| Crystal | Space group | Case | Theory | Remark | Result |
|---|---|---|---|---|---|
| a-SiO2/uranium oxide/a-HfO2 heterostructure | - | - | ML-r²SCAN | a learned potential made the glass; this method failed a lab check; the HfO2 is largely crystalline | change in threshold voltage -0.257 V |
| LiCdSb | F-43m | (100) slab, from the bulk band edges | ML-HSE06 | - | valence band maximum below the vacuum level 3.80 eV |